Surrogate-model predictions

surrogate HSE06 predicts that B on Si's site next to interstitial Fe in α-quartz SiO2 [P3221] has a charge-conserving binding energy for B_Si(-1) + Fe_i(+1) → B_Si–Fe_i(0) of 1.79 eV.
ML-predicted HSE06 gives a vacant N site adjacent to Cl substituting for N in h-BN [P63/mmc] a pair binding energy at total charge +2 of 0.78 eV.